Estimated by a model fitted to DFT

formula & space group & system & theory & result \\
\hline
InGaZnO$_4$ & P2/m, No. 10 & phosphorus atom occupying a zinc lattice site paired with a tungsten atom occupying an indium lattice site, an ordered alloy & ML-estimated DFT-HSE06 & binding energy of the complex (> 0 is attractive) for E$_F$ = E$_v$ + E$_g$/2 -1.89 eV \\
low quartz (SiO$_2$) & - & boron atom occupying a silicon lattice site paired with a beryllium atom occupying a silicon lattice site & estimated DFT-HSE06 & binding energy of the complex (> 0 is attractive) for neutral defects 1.76 eV \\
m-ZrO$_2$ & - & aluminum atom occupying a zirconium lattice site paired with a tantalum atom occupying a zirconium lattice site & ML-predicted DFT-HSE06 & binding energy of the complex (> 0 is attractive) for Al$_\text{Zr}$ (q = 0) + Ta$_\text{Zr}$ (q = +1) -> (Al$_\text{Zr}$-Ta$_\text{Zr}$) (q = +1) 0.14 eV \\
wurtzite GaN & P63mc & Al on Ga's site next to Nb on Ga's site & estimated DFT-HSE06 & binding energy of the complex (> 0 is attractive) for E$_F$ = E$_v$ + E$_g$/2 0 eV \\
cubic ZnS & - & gallium atom occupying a sulfur lattice site paired with carbon in an interstitial position & estimated DFT-HSE06 & binding energy of the complex (> 0 is attractive) for Ga$_\text{S}$ (q = -1) + C$_\text{i}$ (q = 0) -> (Ga$_\text{S}$-C$_\text{i}$) (q = -1) 1.16 eV \\
4H-SiC & - & nickel in an interstitial position paired with the silicon self-interstitial & ML-DFT-HSE06 & binding energy of the complex (> 0 is attractive) for Ni$_\text{i}$ (q = 0) + Si$_\text{i}$ (q = +2) -> (Ni$_\text{i}$-Si$_\text{i}$) (q = +2) 0.89 eV \\
diamond cubic Si & Fd-3m & interstitial Cl next to interstitial Mn & ML-DFT-HSE06 & binding energy of the complex (> 0 is attractive) for n-type limit, E$_F$ = E$_c$ 1.31 eV \\
cubic In$_2$O$_3$ & - & magnesium atom occupying an indium lattice site paired with potassium in an interstitial position & estimated DFT-HSE06 & binding energy of the complex (> 0 is attractive) for Mg$_\text{In}$ (q = 0) + K$_\text{i}$ (q = +1) -> (Mg$_\text{In}$-K$_\text{i}$) (q = +1) 0.34 eV \\
zinc blende Si$_{0.5}$Ge$_{0.5}$ & - & aluminum atom occupying a silicon lattice site paired with fluorine in an interstitial position, an ordered alloy & ML-DFT-HSE06 & binding energy of the complex (> 0 is attractive) for Al$_\text{Si}$ (q = -1) + F$_\text{i}$ (q = -1) -> (Al$_\text{Si}$-F$_\text{i}$) (q = -2) -0.21 eV \\
zinc blende ZnTe & - & lanthanum atom occupying a zinc lattice site paired with chromium in an interstitial position & ML-DFT-HSE06 & binding energy of the complex (> 0 is attractive) for p-type limit, E$_F$ = E$_v$ -0.34 eV \\
m-HfO$_2$ & - & lithium in an interstitial position paired with lithium in an interstitial position & ML-predicted DFT-HSE06 & binding energy of the complex (> 0 is attractive) for Li$_\text{i}$ (q = -1) + Li$_\text{i}$ (q = +1) -> (Li$_\text{i}$-Li$_\text{i}$) (q = 0) 0.75 eV \\
w-AlN & - & silver atom occupying an aluminum lattice site paired with a silicon atom occupying an aluminum lattice site & ML-DFT-HSE06 & binding energy of the complex (> 0 is attractive) for Ag$_\text{Al}$ (q = 0) + Si$_\text{Al}$ (q = +1) -> (Ag$_\text{Al}$-Si$_\text{Al}$) (q = +1) 0.33 eV \\
β-Ga$_2$O$_3$ & - & indium atom occupying a gallium lattice site paired with nitrogen in an interstitial position & ML-DFT-HSE06 & binding energy of the complex (> 0 is attractive) for In$_\text{Ga}$ (q = 0) + N$_\text{i}$ (q = -1) -> (In$_\text{Ga}$-N$_\text{i}$) (q = -1) 0.08 eV \\
zinc blende GaAs & - & tantalum atom occupying a gallium lattice site paired with chlorine in an interstitial position & ML-estimated DFT-HSE06 & binding energy of the complex (> 0 is attractive) for Ta$_\text{Ga}$ (q = 0) + Cl$_\text{i}$ (q = -1) -> (Ta$_\text{Ga}$-Cl$_\text{i}$) (q = -1) 0.69 eV \\
rutile GeO2 & P42/mnm & La on Ge's site next to interstitial N & ML-DFT-HSE06 & binding energy of the complex (> 0 is attractive) for La$_\text{Ge}$ (q = 0) + N$_\text{i}$ (q = +2) -> (La$_\text{Ge}$-N$_\text{i}$) (q = +2) 1.45 eV \\
CuAu-I ordered InGaAs2 & P-4m2 & interstitial C next to interstitial C, an ordered alloy & estimated DFT-HSE06 & binding energy of the complex (> 0 is attractive) for C$_\text{i}$ (q = 0) + C$_\text{i}$ (q = 0) -> (C$_\text{i}$-C$_\text{i}$) (q = 0) 1.85 eV \\
alpha-Al$_2$O$_3$ & R-3c, No. 167 & calcium atom occupying an aluminum lattice site paired with a tin atom occupying an aluminum lattice site & ML-DFT-HSE06 & binding energy of the complex (> 0 is attractive) for n-type limit, E$_F$ = E$_c$ -0.17 eV \\
ordered Hf$_{0.5}$Zr$_{0.5}$O$_2$ & Pc, No. 7 & barium atom occupying a hafnium lattice site paired with a zirconium antisite on the oxygen site, an ordered alloy & ML-DFT-HSE06 & binding energy of the complex (> 0 is attractive) for neutral defects 6.16 eV \\
zinc blende InP & - & carbon atom occupying an indium lattice site paired with a titanium atom occupying an indium lattice site & ML-predicted DFT-HSE06 & binding energy of the complex (> 0 is attractive) for C$_\text{In}$ (q = +1) + Ti$_\text{In}$ (q = 0) + e⁻ -> (C$_\text{In}$-Ti$_\text{In}$) (q = 0) 0.34 eV \\
C-type Y$_2$O$_3$ & - & cadmium atom occupying an yttrium lattice site paired with hydrogen in an interstitial position & ML-estimated DFT-HSE06 & binding energy of the complex (> 0 is attractive) for E$_F$ = E$_v$ + E$_g$/2 0.7 eV \\
hafnon (HfSiO$_4$) & - & germanium atom occupying a hafnium lattice site paired with a magnesium atom occupying a silicon lattice site & surrogate DFT-HSE06 & binding energy of the complex (> 0 is attractive) for neutral defects 1.04 eV \\
beta-Si3N4 & P63/m & S on N's site next to Si on N's site & ML-DFT-HSE06 & binding energy of the complex (> 0 is attractive) for neutral defects 2.7 eV \\
zinc blende GaSb & - & arsenic atom occupying an antimony lattice site paired with the gallium self-interstitial & ML-estimated DFT-HSE06 & binding energy of the complex (> 0 is attractive) for As$_\text{Sb}$ (q = 0) + Ga$_\text{i}$ (q = +1) -> (As$_\text{Sb}$-Ga$_\text{i}$) (q = +1) 0.33 eV \\
wurtzite ZnO & P63mc & Mg on Zn's site next to Mg on Zn's site & ML-predicted DFT-HSE06 & binding energy of the complex (> 0 is attractive) for Mg$_\text{Zn}$ (q = 0) + Mg$_\text{Zn}$ (q = 0) -> (Mg$_\text{Zn}$-Mg$_\text{Zn}$) (q = 0) -0.01 eV \\